Task: estimate the ML-r2SCAN result for Sr4Cu9Si2Sn4Rh4 (space group I-43m).
Answer: high-frequency edge of the phonon DOS 349 cm⁻¹

Task: estimate the ML-r2SCAN result for KLiC2H4S2O6 (space group #4).
Answer: high-frequency edge of the phonon DOS 3207 cm⁻¹

Q: What does ML-r2SCAN give for Sr2ZrO3F2 (space group #129)?
A: The high-frequency edge of the phonon DOS is 783 cm⁻¹.

Task: estimate the ML-r2SCAN result for K2TaO3F (space group #62).
Answer: high-frequency edge of the phonon DOS 944 cm⁻¹

Q: What does ML-r2SCAN give for La2RbP2O (space group C2/m)?
A: The high-frequency edge of the phonon DOS is 471 cm⁻¹.

Task: estimate the ML-r²SCAN+rVV10 result for Ba3TeS2 (space group #164).
Answer: high-frequency edge of the phonon DOS 238 cm⁻¹

Q: What does ML-r2SCAN give for Ba3Cu3Bi4O12 (space group #140)?
A: The high-frequency edge of the phonon DOS is 660 cm⁻¹.

Q: What does ML-r2SCAN give for Li2GeSeS2 (space group #36)?
A: The high-frequency edge of the phonon DOS is 471 cm⁻¹.